monoclinic GaBAs₂O₆ (C2, no. 5) / ML-r²SCAN / average electron effective mass: 1.35 m_0
1L-WSi₂N₄ contacted by CuZn(110) / ML-r²SCAN+rVV10 with HSE06 band edges (remark: this method failed a lab check) / ΦBn: 1.49 eV
CrSi31O64 (C2) / ML-r²SCAN / hole effective mass mh*: 29.4 m_0
monoclinic Dy₄Cu₂In₅ (P2/m, no. 10), (001)-oriented surface / ML-r²SCAN / WF: 3.89 eV